Every entry in this file is a machine-learned estimate of what the listed functional would return, not a calculated or measured result. Some random noise has been added.

For a single Cl interstitial added to a cluster of three Be substituted next to a vacancy in germanium, surrogate hybrid DFT (HSE06) gives the capture energy (drop in energy on adding one neutral interstitial to the neutral cluster) as about 4.8 eV.
Question: For the complex formed when the Cr_i defect joins a complex of one vacancy and two Ga on adjoining lattice sites in diamond-cubic Ge (Fd-3m) (remark: all defects neutral), what is the binding energy of the added interstitial in surrogate hybrid DFT (HSE06)? Answer: 2.8 eV.
Within the surrogate hybrid DFT (HSE06) approximation, the cumulative binding energy for a cluster of three Zn substituted next to a vacancy in silicon-I (remark: all defects neutral) takes the value about 4.9 eV.
The surrogate hybrid DFT (HSE06) prediction for the pairing energy (energy cost of separating the pair) for neutral pair from neutral constituents of a Ga-for-Ge substitution complexed with a Ru-for-Si substitution in zinc-blende SiGe (an ordered alloy) is 0.31 eV.
As for the NSb2V cluster in diamond-cubic germanium (Fd-3m, No. 227), the vacancy-dopant cluster binding energy (amount by which the neutral cluster lies below all its isolated neutral parts) with surrogate hybrid DFT (HSE06) comes out at about 4.8 eV.
In this work, the binding energy (neutral defects, > 0 is attractive) for the (Ti_Si–Ru_i) defect complex in diamond cubic Si (Fd-3m) at the surrogate hybrid DFT (HSE06) level is 1.3 eV.
The surrogate hybrid DFT (HSE06) data give the sequential binding energy (energy with which the preformed neutral cluster holds one further neutral interstitial) for the defect in diamond cubic Si (Fd-3m) made by adding one W atom in an interstitial position to the As3V complex as 1.8 eV.
With exchange and correlation described by surrogate hybrid DFT (HSE06), the binding energy for neutral defects (positive if bound) for Mg on Si's site next to O on Si's site in diamond cubic Si (Fd-3m) is 3.1 eV.
The surrogate hybrid DFT (HSE06) data give the E_bind for neutral defects (positive if bound) for a Sc_Ge-Ba_Ge pair in zinc-blende Si0.5Ge0.5 (an ordered alloy) as 1.92 eV.
Result for a B(Ge)-Li(Ge) pair in Ge, surrogate hybrid DFT (HSE06) level, binding energy (positive if they attract) (between neutral defects): 0.6 eV.
For the zinc-iron pair (Zn_Ge–Fe_i) in diamond-cubic germanium (No. 227), the E_bind (neutral pair from neutral constituents, isolated defects minus complex) at the surrogate hybrid DFT (HSE06) level of theory is 1.2 eV.
